Os (0001)–1L-HfSe2 interface by ML-r2SCAN+rVV10 -> rigid work of separation 1.22 J m⁻²
monoclinic CuLuGe2N4(010) (Pc) by ML-r²SCAN -> VBM depth below vacuum 4.14 eV
Rh(111) on PbWO4(001) (scheelite structure) by ML-r2SCAN+rVV10 (remark: this method failed a lab check) -> ideal work of separation (W_sep) 0.98 J m⁻²
Hf3Ge2SiO12 (C2/c) by ML-r²SCAN -> ΔHf -3.00 eV per atom
Fe (110)–1L-Bi2Se3 interface by ML-r2SCAN+rVV10 with HSE06 band edges (remark: this method failed a lab check) -> electron injection barrier -0.59 eV
ZrSbMoN (Pm) by ML-r²SCAN -> bulk resistivity at room temperature 55 μΩ-cm
monoclinic ordered In0.5GaAl0.5O3 (C2/c), Ni interstitial (Ni_i) by an ML model of the study of a defect (r2SCAN, against HSE06's band edges) (remark: further charges may be stable) -> ΔHf of the defect at EF = E_VBM + Eg/2 in its most favorable growth limit 1.34 eV
orthorhombic SrCaYSbO6 (P222) by ML-HSE -> predicted VBM–CBM gap 5.63 eV
Rb2RhGeS4 (Pc) by ML-HSE -> high-frequency relative permittivity 4.43
orthorhombic SrYAg4 (Cmmm) by ML-r²SCAN -> plasma energy 4.42 eV
orthorhombic ordered CdSe0.25S0.75 (Pmn21), C atom occupying a S lattice site (CS) by an ML model of the study of a defect (r2SCAN+rVV10, against HSE06's band edges, with one trapped carrier's self-interaction removed) (remark: further charges may be stable) -> ΔHf of the defect at EF = E_VBM + Eg/2 in its most favorable growth limit 4.51 eV
W3Rh deposited on a-Al2O3 by ML-r²SCAN (remark: a learned potential made the glass; this method failed a lab check) -> WF_eff 4.26 eV
orthorhombic AcScS3(100) (Pnma) by ML-r2SCAN+rVV10 -> VBM depth below vacuum 6.20 eV
trigonal Ba3Y2MoO9 (P-3m1) by ML-r²SCAN -> high-frequency relative permittivity 4.52
KNbO3/BaxSr1−xTiO3 (x = 0.5) interface, pseudomorphic on SrTiO3(001) by an ML model of a dielectric-dependent hybrid + spin-orbit coupling (remark: this method failed a lab check) -> conduction band offset Ec(Ba0.5Sr0.5TiO3) − Ec(KNbO3) 0.64 eV
rhombohedral Ni3MoO6 (R-3) by ML-r2SCAN+rVV10 -> bulk modulus K 178 GPa
rhombohedral TlMo6S8(0001) (R-3) by ML-r2SCAN+rVV10 -> work function φ 4.80 eV
amorphous Si27Ge33Se33S7 by an ML model of a learned potential -> mass density ρm 3.81 g cm⁻³
Y2InGe2 (P4/mbm), (301) surface by ML-r²SCAN -> E_surf 0.91 J m⁻²
Ti3Sb2MoRh2 (C2/m) by ML-r²SCAN -> plasma energy 1.92 eV
a-Ge0.9Mg0.1O1.9/Ge by ML-r2SCAN with hybrid band edges (remark: a learned potential made the glass; this method failed a lab check) -> ΔEc (barrier for electrons) 1.30 eV
melt-quenched amorphous gallium-selenium-sulfur (22 at.% Ga, 20 at.% Se and 58 at.% S) by ML-r2SCAN+rVV10 (remark: a learned potential made the glass) -> material density 3.16 g cm⁻³
triclinic Ca6Be2Cd2AsP3S4(001) (P-1) by ML-r2SCAN+rVV10 -> E_surf 0.77 J m⁻²
MoAl5 on c-BN(110) by ML-r2SCAN with HSE06 band edges (remark: this method failed a lab check) -> electron injection barrier 2.66 eV